Predictions of a model fitted to DFT for materials that may not exist (not simulated directly)

Formula & Theory & Remark & Density [g/cm³] \\
\hline
amorphous Ge47Zr36Hf17 oxide & ML-r2SCAN+rVV10 & a learned potential made the glass & 5.50 \\